{"compound": "monoclinic Ac2CoNi2Pd3O12", "space_group": "P2_1, no. 4", "method": "ML-r2SCAN+U", "mh* [m_0]": 6.8}
{"compound": "monoclinic calcium tin selenide (Ca5SnSe6)", "space_group": "C2/m, no. 12", "method": "ML-r2SCAN+rVV10", "mh* [m_0]": 1.96}
{"compound": "rhombohedral actinium niobium oxide (Ac3NbO7)", "space_group": "R3, no. 146", "method": "ML-r2SCAN+rVV10, without spin-orbit coupling, averaged at 300 K, over all directions", "mean hole effective mass mh* [m_0]": 3.9}
{"compound": "orthorhombic Sr2PN3", "space_group": "Cmcm, no. 63", "method": "ML-r²SCAN", "mh* [m_0]": 1.06}
{"compound": "cubic palladium hafnium fluoride (PdHfF6)", "space_group": "Fm-3m, no. 225", "method": "ML-r²SCAN", "mh* [m_0]": 11.8}
{"compound": "monoclinic BaCuBS3", "space_group": "C2/m, no. 12", "method": "ML-r²SCAN", "mh* [m_0]": 0.96}
{"compound": "monoclinic rubidium copper selenide (RbCu3Se2)", "space_group": "C2/m, no. 12", "method": "ML-r2SCAN+rVV10", "mh* [m_0]": 0.68}
{"compound": "TbGd4Al3Si6O24", "space_group": "I41/acd", "method": "ML-r²SCAN", "mh* [m_0]": 7.5}
{"compound": "Ag2Ga2Te3S", "space_group": "C2", "method": "ML-HSE06 with spin-orbit coupling where it matters, averaged at 300 K, over all directions", "average hole effective mass (HSE06) [m_0]": 0.44}
{"compound": "monoclinic bismuth iridium selenide (BiIrSe4)", "space_group": "P2_1/c, no. 14", "method": "ML-HSE06", "mh* [m_0]": 0.51}
{"compound": "monoclinic LiIn2S3I", "space_group": "Cm, no. 8", "method": "ML-r2SCAN+rVV10", "mh* [m_0]": 1.09}
{"compound": "rhombohedral sodium terbium selenide (NaTbSe2)", "space_group": "R-3m, no. 166", "method": "ML-r²SCAN", "mh* [m_0]": 0.79}
{"compound": "monoclinic potassium lanthanum chloride (KLaCl4)", "space_group": "P2/m, no. 10", "method": "ML-r2SCAN+rVV10", "mh* [m_0]": 3.7}
{"compound": "cubic cesium rubidium ruthenium fluoride (Cs2RbRuF6)", "space_group": "Fm-3m, no. 225", "method": "ML-r²SCAN", "mh* [m_0]": 35}
{"compound": "triclinic cesium zirconium titanium fluoride (Cs5ZrTiF13)", "space_group": "P-1, no. 2", "method": "ML-r²SCAN", "mh* [m_0]": 30.4}
{"compound": "RbCdLaF6", "space_group": "P21", "method": "ML-r2SCAN+rVV10", "mh* [m_0]": 6.4}
{"compound": "orthorhombic magnesium iron oxide (Mg7FeO8)", "space_group": "Pnma, no. 62", "method": "ML-r2SCAN+U", "mh* [m_0]": 21.9}
{"compound": "cubic Mg12Ti6Cd2Se17S9", "space_group": "P2_13, no. 198", "method": "ML-r²SCAN", "mh* [m_0]": 2.76}
{"compound": "rhombohedral magnesium fluorozirconate (MgZrF6)", "space_group": "R-3, no. 148", "method": "ML-r²SCAN", "mh* [m_0]": 10.1}
{"compound": "orthorhombic iridium molybdenum oxide (Ir2Mo3O12)", "space_group": "Pbcn, no. 60", "method": "ML-r2SCAN+U", "mh* [m_0]": 3.5}
{"compound": "orthorhombic silver magnesium gallium telluride (AgMg2GaTe4)", "space_group": "Pmn2_1, no. 31", "method": "ML-r2SCAN+rVV10", "mh* [m_0]": 0.82}
{"compound": "rhombohedral molybdenum niobium oxide (MoNbO3)", "space_group": "R-3, no. 148", "method": "ML-r²SCAN", "mh* [m_0]": 2.32}
{"compound": "hexagonal yttrium silver copper oxide (Y2AgCuO4)", "space_group": "P-6m2, no. 187", "method": "ML-r²SCAN", "mh* [m_0]": 3.8}
{"compound": "B3Te2OF3", "space_group": "R3", "method": "ML-r2SCAN+rVV10", "mh* [m_0]": 0.69}
{"compound": "monoclinic Si2NBr5", "space_group": "P2_1/c, no. 14", "method": "ML-r2SCAN+rVV10", "mh* [m_0]": 7.3}
{"compound": "K2Y2SnS6", "space_group": "C2/m", "method": "ML-r2SCAN+rVV10", "mh* [m_0]": 1.16}
{"compound": "rhombohedral calcium cyanate (CaC2O2N2)", "space_group": "R3c, no. 161", "method": "ML-r2SCAN+rVV10", "mh* [m_0]": 4.2}
{"compound": "monoclinic Ca9Y4Bi2Te10Se2", "space_group": "P2/m, no. 10", "method": "ML-r2SCAN+rVV10", "mh* [m_0]": 0.40}
{"compound": "rhombohedral silver indium vanadium oxide (AgIn2VO6)", "space_group": "R3, no. 146", "method": "ML-r²SCAN", "mh* [m_0]": 3.8}
{"compound": "orthorhombic yttrium manganese indium sulfide (YMnInS3)", "space_group": "Pnma, no. 62", "method": "ML-r2SCAN+rVV10", "mh* [m_0]": 1.75}
{"compound": "CsGaTe2", "space_group": "P63mc", "method": "ML-HSE06 with spin-orbit coupling where it matters, averaged at 300 K, over all directions", "average hole effective mass (HSE06) [m_0]": 0.66}
{"compound": "trigonal silver rhenium fluoride (Ag2ReF6)", "space_group": "P-3m1, no. 164", "method": "ML-r²SCAN", "mh* [m_0]": 8.4}